ML estimates for real and hypothetical materials (not simulated directly).

We ran ML-DFT-r2SCAN on a (011)-oriented surface of CaZn₁₅Se₈S₈ (C2, monoclinic) and found that its surface energy γ is 0.46 J m⁻². We ran ML-r2SCAN+rVV10 with HSE06 band edges on Sb(0001) on MgAl2O4(001) (spinel structure) and found that its E_c − E_F at the interface is 3.76 eV. We ran ML-r2SCAN with HSE06's shift on glassy Hf-La-O-N (cation ratio Hf:La = 92:8, N/(N+O) = 0.59) (remark: a learned potential made the glass; this method failed a lab check) and found that its predicted band gap energy by the Tauc method is 3.07 eV. We ran ML-DD-RSH-CAM on the Hᵢ defect in InAl₂P₃ (Cmc2₁, orthorhombic) (remark: further charges may be stable) and found that its E(0/+1) - E_VBM is 1.50 eV. When Rb2CrO3(SeO3) (Pnma) is calculated with ML-DFT-r2SCAN (remark: without LO-TO splitting), the highest optical phonon frequency at Γ is 972 1/cm. When NH₄CoPO₄·H₂O (Pnma, orthorhombic) is calculated with ML-r2SCAN+U+rVV10, the valence-band hole effective mass is 9.2 m_0. We ran ML-DFT-r2SCAN on a dilute Al dopant in omega-titanium and found that its enthalpy of solution from the pure element is -0.91 eV. When glassy B₀.₅₅Si₀.₂₈Al₀.₁₇Ox is calculated with ML-r2SCAN+rVV10 (remark: a learned potential made the glass), the formation energy E_f is -2.75 eV per atom. We ran ML-r2SCAN+rVV10 on Mg₁₁Te₂Se₉ (P2₁2₁2₁, orthorhombic) (temperature: 300) and found that its r2SCAN-BTE orientationally averaged lattice thermal conductivity at room temperature in the isotopically pure limit is 5.7 W m⁻¹ K⁻¹. We ran ML-DFT-HSE06 on the B_Ge defect in BeAlGeN₃ (Cc, monoclinic) (remark: further charges may be stable) and found that its E(−1/0) - E_VBM is 0.78 eV. When Y₂LuZr₂Ta₂C₇ (P1, triclinic) is calculated with ML-DFT-r2SCAN, the predicted band gap is 0.00 eV. When Sn3GeSe4 (P-421m) is calculated with ML-r2SCAN+rVV10, the predicted band gap is 0.41 eV. When NiAl(110)/Bi₂O₃(010) (bismite type) is calculated with ML-r2SCAN+rVV10 with HSE06 band edges, the E_c − E_F at the interface is 1.05 eV. We ran ML-DFT-r2SCAN on ZrScZn₂ (F-43m, cubic) and found that its Drude plasma frequency is 3.62 eV. When a (012)-oriented surface of Ba₂In (Pnma, orthorhombic) is calculated with ML-r2SCAN+rVV10, the work function Φ is 2.50 eV. When C on O's site in BaSr7Zn21Ni3O32 (P21/c) is calculated with ML-r2SCAN with HSE06 band edges (remark: further charges may be stable), the E(0/+1) - E_VBM is 1.55 eV. When a solid solution of mercury in nickel at a temperature of 900 K is calculated with ML-DFT-r2SCAN, the grain boundary segregation free energy is -0.78 eV. When the Gd₃Si₅/F-terminated diamond(110) interface is calculated with ML-r2SCAN with HSE06 band edges (remark: this method failed a lab check; 4f levels left out), the E_c − E_F at the interface is 0.73 eV. When glassy lanthanum yttrium oxide (Y/(La+Y) = 0.47) is calculated with ML-r2SCAN+rVV10 (remark: a learned potential made the glass), the mass density is 5.69 g cm⁻³. When monolayer h-BN on V(100) is calculated with ML-r2SCAN+rVV10 with HSE06 band edges (remark: this method failed a lab check), the E_c − E_F at the interface is 1.99 eV. When MgGeO₃(110) [C2/c] on top of Cu₂ZnSiS₄(010) [Pmn2₁] is calculated with ML-r2SCAN+rVV10 with HSE06 band edges, the valence band offset (film relative to the substrate) is -2.60 eV. When AlC₃NS₂Cl₅ (P-1, triclinic) is calculated with ML-r2SCAN+rVV10, the valence-band hole effective mass is 5.8 m_0. When the Mg₂Cu/AlN(0001) interface is calculated with ML-DFT-r2SCAN, the interfacial energy γ is 1.57 J m⁻². When glassy Al-Si-O-N (cation ratio Al:Si = 53:47, N/(N+O) = 0.14) is calculated with ML-DFT-r2SCAN (remark: a learned potential made the glass), the energy of formation is -2.71 eV per atom. When a (10-10)-oriented surface of GaZn₃ (P6₃/mmc, hexagonal) is calculated with ML-DFT-r2SCAN, the work function Φ is 4.29 eV. We ran ML-DFT-r2SCAN on the (011) surface of NH4RbSO4 (Pnma) (from the bulk band edges) and found that its valence band maximum below the vacuum level is 6.18 eV. We ran ML-r2SCAN+rVV10 on a (100)-oriented surface of TeC₅O₆Br₂H₂ (C2/c, monoclinic) and found that its valence band maximum below the vacuum level is 6.26 eV. We ran ML-HSE06 + spin-orbit coupling on Zn0.375Mg0.625S0.9375Te0.0625/AlAs0.9375P0.0625 on Ge(110) (remark: this method failed a lab check) and found that its conduction band offset (second layer relative to the first layer) is 0.00 eV. When La on Ca's site in CaGa2O4 (P21/c) is calculated with ML-r2SCAN with HSE06 band edges (remark: further charges may be stable), the E(0/+1) - E_VBM is 4.86 eV. We ran ML-DFT-r2SCAN on MgEu₂TeO₆ (R-3, rhombohedral) and found that its formation energy from the elements is -2.49 eV per atom. When the LaCuOS(102) [P4/nmm]/MgSe(100) [Fm-3m] interface is calculated with ML-r2SCAN+rVV10 (remark: this method failed a lab check), the ideal work of separation (W_sep) is 0.86 J m⁻². When amorphous La54Ti46 oxide is calculated with ML-r2SCAN+rVV10 (remark: a learned potential made the glass), the mass density is 5.35 g cm⁻³.